Estimates, from a fitted model

# ML-estimated index of refraction; ML-estimated bulk modulus [gigapascals]
Tl2Pb2(SeO4)3: 1.98 42.7
Nd0.9La0.1RhO3: 2.84 183
RbSi3Br13: 1.78 8.6
Mg3Ga2Si3O12: 1.74 163
Be3P2: 2.95 98
CsYO2: 1.92 85
Sc0.8Y1.2Mn2O7: 2.55 210
SnSeO5H2: 1.78 39.9
(NH4)2Ca2(SeO4)3: 1.66 33.1
Al2Si2O7: 1.64 163
ZnCd2As2: 3.85 59
Rb3Ga2ICl2O7: 1.62 22.9
triclinic Al2Ge4O11 (No. 2): 1.68 56
Tm2Zr2O7: 2.03 169
RbEuTlBr4: 1.78 14.6
KCSO: 1.71 18.5